Estimates, from a fitted model

Each compound, then its ML-estimated bandgap [eV]
orthorhombic CdC2N3.68P0.32H8S2Cl2 (Pmn2_1), 4.0
Li4.3Fe0.7TeO6, 2.8
Cs2SnI5.11Br0.89, 1.3
Sb0.5B1.5Te3, 1.1
InCuSe0.11S1.89, 1.4
La3W(FO2)3, 3.9
RbInMo2O6, 1.4
AlY5O12, 4.8